Surrogate-model predictions

[ML-predicted r2SCAN+rVV10] film of In4Se3(010) (Pnnm) on PbS(100) (Fm-3m): work of separation = 0.26 J/m²